Estimates, from a fitted model

Columns: ML-estimated band gap [eV]; ML-estimated melting temperature [kelvin]
HgEuGeS4 [Ama2, no. 40] is 2.35 1166
LiCdInSe3 is 2.42 1152
cesium cadmium tin selenide (Cs2CdSnSe4) is 2.31 1069
C26Au12S8 is 2.14 828
PdAs2Se3Br8 is 1.81 433
Na2S0.5Se0.5 is 2.29 1342
YPSe3O is 2.38 1067
Hf0.18Cu0.82O2 is 1.04 1191
Na0.75K0.25F is 10.65 1149
TeAg2W2O10 is 2.90 1072
GeSbTe is 0.50 803
CdAu2O4 is 1.98 1252
lanthanum silver tin sulfide (La3AgSnS7) is 2.41 1537
HgLi2GeSe4 is 1.72 967
CuP3 [I41/a] is 1.31 1013
SbS0.29Se0.71I is 1.66 687